ML-r2SCAN+rVV10 gives non-crystalline K0.59Hf0.41Ox (remark: a learned potential made the glass) a formation energy E_f of -2.91 eV atom⁻¹.
ML-r2SCAN+rVV10 gives amorphous S48Sn9Se43 (remark: a learned potential made the glass) a formation energy E_f of 0.01 eV atom⁻¹.
ML-r2SCAN+rVV10 predicts that amorphous Si56C36Ca8 oxynitride with 67% N (remark: a learned potential made the glass) has a formation energy E_f of -1.46 eV atom⁻¹.
ML-r2SCAN+rVV10 gives non-crystalline Mg0.38Ti0.3Ta0.19Si0.13Ox (remark: a learned potential made the glass) a formation energy E_f of -3.11 eV atom⁻¹.
ML-r2SCAN meta-GGA predicts that a-Ti–Ta–B (37 at.% Ti, 24 at.% Ta and 39 at.% B) (remark: a learned potential made the glass) has a formation energy E_f of -0.36 eV atom⁻¹.
ML-r2SCAN meta-GGA gives a-Co–Ta–B (52 at.% Co, 10 at.% Ta and 38 at.% B) (remark: a learned potential made the glass) a formation energy E_f of -0.11 eV atom⁻¹.
ML-r2SCAN+rVV10 gives non-crystalline arsenic-antimony-selenium (10 at.% As, 20 at.% Sb and 70 at.% Se) (remark: a learned potential made the glass) a formation energy E_f of -0.07 eV atom⁻¹.
ML-r2SCAN meta-GGA predicts that a-Fe–Al–B (53 at.% Fe, 15 at.% Al and 32 at.% B) (remark: a learned potential made the glass) has a formation energy E_f of -0.06 eV atom⁻¹.
ML-r2SCAN+rVV10 gives non-crystalline Mg0.39Al0.33Hf0.15Si0.13Ox (remark: a learned potential made the glass) a formation energy E_f of -3.19 eV atom⁻¹.
ML-r2SCAN+rVV10 gives amorphous Ge23Si7S51Te19 (remark: a learned potential made the glass) a formation energy E_f of -0.27 eV atom⁻¹.
ML-r2SCAN meta-GGA predicts that a-Ga–W–B (43 at.% Ga, 29 at.% W and 28 at.% B) (remark: a learned potential made the glass) has a formation energy E_f of 0.16 eV atom⁻¹.
ML-r2SCAN+rVV10 predicts that non-crystalline Ge–Si–Te–Se (45 at.% Ge, 15 at.% Si, 17 at.% Te and 23 at.% Se) (remark: a learned potential made the glass) has a formation energy E_f of -0.01 eV atom⁻¹.